Properties predicted by machine learning for possibly hypothetical materials (not calculations).

Calculations on ordered Sc3In1.5Ga0.5 [#11] with ML-HSE06 yield a predicted bandgap energy of 0.00 eV.

Calculations on SnB12H12 [#15] with ML-HSE06 yield a predicted bandgap energy of 4.17 eV.

Calculations on Zn(BrO3)2 [P-3] with ML-HSE06 yield a predicted bandgap energy of 5.46 eV.

Calculations on Cs2K2HgGeSbS5 [#9] with ML-HSE06 yield a predicted bandgap energy of 2.67 eV.

With ML-HSE06, we obtain for magnesium pyrosulfate [#2] a predicted bandgap energy of 7.84 eV.

With ML-HSE06, we obtain for Ag2Se3SO12F4 [#2] a predicted bandgap energy of 3.51 eV.

With ML-HSE06, we obtain for NaLiCrNNi4 [#145] a predicted bandgap energy of 0.00 eV.

Calculations on C15H12N2O2 [#11] with ML-HSE06 yield a predicted bandgap energy of 3.22 eV.

Calculations on Cu3Ni4SrV16O48 [#5] with ML-HSE06 yield a predicted bandgap energy of 3.16 eV.

Calculations on Ag4SbS5 [#87] with ML-HSE06 yield a predicted bandgap energy of 0.00 eV.

With ML-DD-r2SCANH with spin-orbit coupling, we obtain for NaSrLuF6 [#44] a predicted bandgap energy of 11.25 eV.

Calculations on lithium calcium phosphate [#63] with ML-HSE06 yield a predicted bandgap energy of 7.23 eV.

Calculations on Sr5Ga4Se10 [#42] with ML-HSE06 yield a predicted bandgap energy of 2.67 eV.

With ML-GW (G0W0 from r2SCAN), we obtain for Zr6Po4S6O9 [#62] a predicted bandgap energy of 1.26 eV.

With ML-HSE06, we obtain for Sr3HgN [#221] a predicted bandgap energy of 0.00 eV.

With ML-DD-r2SCANH with spin-orbit coupling, we obtain for Sn2Te2O6 [R-3] a predicted bandgap energy of 3.74 eV.

With ML-HSE06, we obtain for ZrRh4Ag2Sn [#123] a predicted bandgap energy of 0.00 eV.

Calculations on HfNi2O4 [#40] with ML-GW (G0W0 from r2SCAN) yield a predicted bandgap energy of 2.69 eV.

With ML-HSE06, we obtain for Sr6Sn2Ge [#148] a predicted bandgap energy of 0.43 eV.

Calculations on SrYAuTeSe2 [#63] with ML-HSE06 yield a predicted bandgap energy of 1.55 eV.

Calculations on SnCdCl4 [#115] with ML-HSE06 yield a predicted bandgap energy of 3.77 eV.

Calculations on SiGeBi4S10 [P-1] with ML-HSE06 yield a predicted bandgap energy of 2.17 eV.

With ML-HSE06, we obtain for Na2HgSnS4 [#82] a predicted bandgap energy of 2.60 eV.

Calculations on KNa2Sr3Cd3Br15 [C2] with ML-HSE06 yield a predicted bandgap energy of 4.26 eV.